Estimates for ideal, clean interfaces

Compound & Theory & Remark & Work of separation [J/m²] \\
\hline
Fddd Ag2SO4(001) on Pn-3m Cu2O(111) & ML-r2SCAN+rVV10 & - & 1.41 \\
Fm-3m TbAs(100) on P4/nmm SrTiN2(001) & ML-r2SCAN+rVV10 & this method failed a lab check: work of separation & 0.66 \\
rhombohedral MoB₂(10-11)/bcc Na(110) stack & ML-r2SCAN+rVV10 & - & 1.86 \\
I4/mcm Cr5B3(001) on Pm-3m SrTiO3(100) & ML-r2SCAN+rVV10 & this method failed a lab check: work of separation & 4.04 \\
orthorhombic Ni₃B(001)/orthorhombic SrSn(010) stack & ML-r2SCAN+rVV10 & - & 2.14 \\
cubic LuRh₂(100)/rhombohedral ZnSnF₆(01-12) stack & ML-r2SCAN+rVV10 & this method failed a lab check: work of separation & 3.43 \\
Cmcm NbB(010) on Pnma Ni2Si(100) & ML-r2SCAN+rVV10 & - & 5.17 \\
Pm-3m Cu3Au(100) on R3m GeTe(11-20) & ML-r2SCAN+rVV10 & this method failed a lab check: work of separation & 1.71 \\
hcp Os(10-11)/orthorhombic SrSi₆N₈(010) stack & ML-r2SCAN+rVV10 & this method failed a lab check: work of separation & 2.9 \\
trigonal La₂O₂Se(01-11)/cubic AlAs(100) stack & ML-r2SCAN+rVV10 & - & 1.2 \\
orthorhombic HfSi₂(021)/orthorhombic Sr₂Ta₂O₇(010) stack & ML-r2SCAN+rVV10 & this method failed a lab check: work of separation & 0.44 \\
Pm-3m ScPt3(100) on Fm-3m Li2O(111) & ML-r2SCAN+rVV10 & this method failed a lab check: work of separation & 0.99 \\
TaN(10-10) (P-6m2)/cubic RuAl(100) stack & ML-r2SCAN+rVV10 & - & 4.68 \\
Pnma MoGe2(001) on P42/mnm IrO2(100) & ML-r2SCAN+rVV10 & - & 3.24 \\
hexagonal Hf₅Ge₃(0001)/A-type Nd₂O₃(0001) stack & ML-r2SCAN+rVV10 & this method failed a lab check: work of separation & 1.91 \\
α-Pt₂Si(100)/loellingite FeAs₂(010) stack & ML-r2SCAN+rVV10 & this method failed a lab check: work of separation & 1.79 \\